Learned estimates of DFT results for possibly hypothetical materials (not calculations):

Compound & Symmetry & Case & Method & Remark & Result \\
\hline
P6$_{3}$/mmc Hf(0001) on a F$\bar{4}$3m InAs(111)A substrate & - & - & ML-r²SCAN+rVV10 with HSE06 band edges & this method failed a lab check & electron Schottky barrier -0.11 eV \\
ThCo2Ga & P21/c & - & ML-HSE06 & - & estimated E$_{g}$ 0.00 eV \\
rhombohedral Au$_{3}$Mo$_{8}$Co$_{15}$Zr$_{6}$ & R3m & (11$\bar{2}$3) facet & ML-r²SCAN & - & ΔE_NH$_{3}$* (r2SCAN) -1.34 eV \\
orthorhombic Ca$_{3}$C$_{3}$Se & Cmmm & - & ML-r²SCAN & - & hole mass 0.79 m₀ \\